| Crystal | Space group | System | Functional | Remark | Result |
|---|---|---|---|---|---|
| amorphous Mg₂₇.₄Si₁₈.₃O₃₄.₇N₁₉.₅ | - | - | ML-r²SCAN | a learned potential made the glass | formation energy -2.21 eV/atom |
| orthorhombic Y₂Au₈B | #38 | - | ML-r²SCAN | - | plasma frequency 4.32 eV |
| Al3Pt2Zn | Cmmm | (021) surface | ML-r²SCAN | - | work function 4.35 eV |
| Si₃Ge(210) [diamond structure (310)] contacted by TaB₂(101̄1) | - | - | ML-r²SCAN+rVV10 with HSE06 band edges | this method failed a lab check | electron barrier 0.43 eV |
| TiTeS | Imma | (001) surface | ML-r²SCAN | - | surface energy 0.17 J/m² |
| MgCN2 | R-3m | C and N on each other's sites, charge: 0 | ML-r²SCAN | - | energy to exchange two nearby atoms 3.24 eV |
| monoclinic C₁₄H₁₈ClF₂NO₃ | #4 | - | ML-HSE | - | predicted band gap 5.15 eV |
| cubic Ti₃RhN | #221 | point defect V_Rh×, in the rhodium-rich limit | ML-r²SCAN | - | formation energy 3.92 eV |